glassy HfO₂–Nb₂O₅–B₂O₃ (67.5 mol% HfO₂, 17.9 mol% Nb₂O₅, 14.6 mol% B₂O₃) was studied in ML-r2SCAN+rVV10 (remark: a learned potential made the glass), where its material density equals 6.53 g/cm³.

The (010) surface of HfTi₂N in Cmmm was studied in ML-DFT (r2SCAN), where its surface energy per unit area equals 2.44 J m-2.

monolayer Bi2Te3 on Ca2N was studied in ML-r2SCAN+rVV10, where its Wad (unrelaxed) equals 2.00 J m-2.

Within ML-hybrid DFT (HSE06), an I monovacancy (VI) in Y₇CoI₁₂ in R3̄ (remark: further charges may be stable) is found to have a (0/−) acceptor level above the valence band of 1.02 eV.

amorphous Sb38As8Ge25Se29 was studied in ML-DFT (r2SCAN) (remark: a learned potential made the glass), where its dielectric constant κ (static) equals 28.9.

Sc₁₅VCr₂₁Mo₂₁C₁₅ in Pmn2₁ was studied in ML-DFT (r2SCAN), where its B0 equals 172 GPa.

Sr₅Pt₄Au in P4/mmm was studied in ML-DFT (r2SCAN), where its Drude plasma energy ħΩ_p equals 3.51 eV.

Within ML-r2SCAN+rVV10, LaSc₇Zn₈S₂₀ in P4̄m2 (remark: without LO-TO splitting) is found to have an ω_max(Γ) of 398 1/cm.

Within ML-r2SCAN+rVV10, Tl₆Cd₂Hg₂Cl₈O in Fdd2 is found to have a shear modulus μ of 7.3 GPa.

Sr₂LaPd₉ in P6₃/mmc was studied in ML-DFT (r2SCAN), where its B0 equals 109 GPa.

Within ML-r2SCAN+rVV10, Ca₅Al₂Sb₆ in Pbam is found to have a r2SCAN-BTE orientationally averaged lattice thermal conductivity at 300 K in the isotopically pure limit of 2.05 W m⁻¹ K⁻¹.

Within ML-hybrid DFT (HSE06), a La-for-Sr substitution (LaSr) in SrSi₇P₁₀ in P1 (remark: further charges may be stable) is found to have a (0/−) acceptor level above the valence band of 1.51 eV.

A Pd-for-Ge substitution (PdGe) in chalcopyrite BeGeN₂ was studied in ML-r2SCAN with HSE06 band edges (remark: further charges may be stable), where its (0/−) acceptor level above the valence band equals 2.47 eV.

Zn migration by the vacancy mechanism in Zn4InFeO7 in P63/mmc (charge: 2, path: the easiest) was studied in ML-HSE06 on a learned potential's paths, where its diffusion barrier equals 1.01 eV.

Within ML-HSE06 with spin–orbit coupling, In0.125Ga0.875As/In0.25Al0.6875Ga0.0625As0.875P0.125 on ZnSe(110) (remark: this method failed a lab check) is found to have a band offset VBM(In₀.₁₂₅Ga₀.₈₇₅As) − VBM(In₀.₂₅Al₀.₆₈₇₅Ga₀.₀₆₂₅As₀.₈₇₅P₀.₁₂₅) of 0.39 eV.

Sr8Mg2GeSi5B4O28 in P-4 was studied in ML-DFT (r2SCAN), where its optical permittivity ε_opt equals 2.89.